Learned estimates of DFT results for real and hypothetical materials (not calculations)

InMoO6 in C2/m, No. 12 by ML-r²SCAN+rVV10 → formation energy -1.53 eV per atom
CaC2O2N2 in R3c, No. 161, N-on-O antisite defect (NO) by ML-DFT-HSE06 (remark: further charges may be stable) → transition level above valence band (0/-1) 2.27 eV